Neural-network predictions for real and hypothetical materials (not first-principles results)

Formula, Symmetry, Case, Theory, Remark, Result
AgMgGe2O6, C2/c, -, ML-DFT (r2SCAN), -, ε(0) 10.3
Cs2LiInAs2, Cmce, Li vacancy, ML-r2SCAN+rVV10 with HSE06 band edges, further charges may be stable, trap level Et − Ev (0/-1) 0.14 eV
Al8BC8P, I-4m2, -, "ML-r2SCAN+rVV10, without spin-orbit coupling, averaged at 300 K, over all directions", -, mean hole effective mass mh* 1.03 m_e
TaFe7C, Cmmm, -, ML-DFT (r2SCAN), -, estimated VBM–CBM gap 0.00 eV
Cd4MnTe5, I-4, T = 300 K, ML-r2SCAN+rVV10, -, kL (no isotope scattering) 4.8 W m-1 K-1
glassy Ti0.72Sr0.22Al0.06O1.75, -, -, ML-DFT (r2SCAN), a learned potential made the glass, zero-frequency dielectric constant 22.6
Sn2B3Ir3Au4, Cm, -, ML-DFT (r2SCAN), -, shear elastic modulus 44.0 GPa
KNaSeO4, I-4, -, ML-hybrid DFT (HSE06), -, ε_inf 2.18
"ReO3/Si(110), with interfacial Ti", -, -, ML-DFT (r2SCAN), -, interfacial energy per unit area (γ_int) -3.69 J/m2
SrAs2S4, Cc, -, ML-r2SCAN+rVV10, -, E_form -0.81 eV/atom
Ti4Bi3O, R-3m, -, ML-DFT (r2SCAN), -, bulk modulus B0 63 GPa
TaV2Si2P4, P-31m, -, ML-DFT (r2SCAN), -, shear elastic modulus 107 GPa